Estimated by a model fitted to DFT

Compound & Functional & Remark & Result \\
\hline
Ba$_2$Nb$_5$O$_9$(001) (P4/mmm)/YbSi$_2$(11$\bar{2}$0) (P6/mmm) junction & ML-estimated r2SCAN+rVV10 & - & ideal work of separation (W$_{sep}$) 1.37 J/m^2 \\
P-62m Pd2Si(11-21) on Pnma BaBr2(001) & ML-estimated r2SCAN+rVV10 & this method failed a lab check: work of separation & ideal work of separation (W$_{sep}$) 0.53 J/m^2 \\
NaInS$_2$(10$\bar{1}$4) (R$\bar{3}$m)/NaInSe$_2$(01$\bar{1}$2) (R$\bar{3}$m) junction & ML-estimated r2SCAN+rVV10 & - & ideal work of separation (W$_{sep}$) 0.31 J/m^2 \\
Ba(110) deposited on MgF$_2$(110) & ML-estimated r2SCAN+rVV10 & this method failed a lab check: a work of adhesion's change between two substrates & separation work 0.57 J/m^2 \\
Pb(111) deposited on MoN-ended MoN(11$\bar{2}$0) & ML-estimated r2SCAN+rVV10 & this method has passed no lab check, and failed one on pairs that react & separation work 1.73 J/m^2 \\
AlSb(110) (F$\bar{4}$3m)/Ba$_2$BiSbO$_6$(10$\bar{1}$4) (R$\bar{3}$) junction & ML-estimated r2SCAN+rVV10 & - & ideal work of separation (W$_{sep}$) 1.14 J/m^2 \\
P4/mmm FePd(001) on F-43m CuI(100) & ML-estimated r2SCAN+rVV10 & this method failed a lab check: work of separation & ideal work of separation (W$_{sep}$) 1.88 J/m^2 \\
Pd$_4$S(110) (P$\bar{4}$2$_1$c)/LaCuO$_3$(01$\bar{1}$2) (R$\bar{3}$c) junction & ML-estimated r2SCAN+rVV10 & - & ideal work of separation (W$_{sep}$) 2.62 J/m^2 \\